Approximate values from a learned model for materials that may not exist (not first-principles results)

Bi2Se2O (space group R3m) was studied in ML-r²SCAN and r²SCAN+rVV10, where its birefringence equals 0.780. BaCdOS (space group Cmc21) was studied in ML-r2SCAN, where its birefringence equals 0.100. Within ML-HSE06, CaLaScO4 (space group Cmc21) is found to have a birefringence of 0.050. K2PbCr2O8 (space group R-3m) was studied in ML-r²SCANh, of the electrons alone, at long wavelengths, where its birefringence equals 0.080. Within ML-r2SCAN, LiAu(MoO4)2 (space group P-1) is found to have a birefringence of 0.374. SrCdCuO3 (space group P-1) was studied in ML-HSE06, where its birefringence equals 0.263. CaPt(BO3)2 (space group R-3) was studied in ML-r2SCAN, where its birefringence equals 0.321. CsK2AgS2 (space group Pnnm) was studied in ML-r²SCAN and r²SCAN+rVV10, where its birefringence equals 0.178.